Cr on Ga's site in GaAsO4 (P3121) (in the growth that favours it most) was studied in ML-r2SCAN with HSE06 band edges (remark: further charges may be stable), where its formation energy with Fermi level in mid gap equals 0.89 eV.
An interstitial Co atom (Co_i) in Mg2 O8 Ti3 (No. 186) (in the growth limit that most favours this defect) was studied in ML-r2SCAN with HSE06 band edges (remark: further charges may be stable), where its formation energy with Fermi level in mid gap equals -1.43 eV.
Within an ML model of the study of a defect (r2SCAN, against HSE06's band edges), Ti replacing W (Ti_W) in Co1 La3 O6 S3 W1 (No. 176) (remark: further charges may be stable) is found to have a defect's formation energy in mid-gap, under the growth that favours it of 1.04 eV.
Within an ML model of the study of a defect (r2SCAN+rVV10, against HSE06's band edges), P replacing S (P_S) in Cd1 Mg2 S2 Se1 (No. 36) (remark: further charges may be stable) is found to have a defect's formation energy in mid-gap, under the growth that favours it of 1.45 eV.